Rough figures, taken from calculations and perturbed at random

Compound & Symmetry & System & Functional & Remark & Result \\
\hline
AlN & - & Co diffusing interstitially, q=0, unpaired electrons: 1 & approximate DFT (r2SCAN) & The lowest form's or the saddle's largest moves, in the smaller cell and then in HSE06, add up to over 0.8 Å, so HSE06's value is less sure & (0 0 1) in-plane migration barrier 0.95 eV \\
MgO & - & He diffusing interstitially, q=0 & approximate hybrid DFT (HSE06) & - & 3D migration barrier 0.78 eV \\
Mo & Im-3m & vanadium migration by the vacancy mechanism, bcc, on Mo's site, paired with a vacancy of Mo & approximate DFT (r2SCAN) & - & 3D migration barrier 1.16 eV \\
MoS$_{2}$ & P6$_{3}$/mmc & Ca diffusing interstitially, bulk 2H, q=+2 & approximate DFT (r2SCAN) & r2SCAN's barrier changed by -0.28 eV from the smaller supercell to the larger, so it may not be converged in the cell's size & (0 0 1) in-plane migration barrier 1.2 eV \\
GaN & - & migration of the Ti$_{\mathrm{Ga}}$–V$_{\mathrm{Ga}}$ pair, q=-2 & approximate hybrid DFT (HSE06) & - & (0 0 1) in-plane migration barrier 2.36 eV \\
InP & - & Hf diffusing interstitially, q=+4 & approximate hybrid DFT (HSE06) & - & 3D migration barrier 2.94 eV \\
TiN & - & migration of the Ru$_{\mathrm{Ti}}$–V$_{\mathrm{Ti}}$ pair & approximate DFT (r2SCAN) & The lowest form has the vacancy as far from the guest as the definition allows, so they may repel, and be kept together only by the definition & 3D migration barrier 3.71 eV \\
BAs & F-43m & migration of the Ge$_{\mathrm{B}}$–V$_{\mathrm{B}}$ pair, zinc-blende, q=-2 & approximate hybrid DFT (HSE06) & - & 3D migration barrier 4.01 eV \\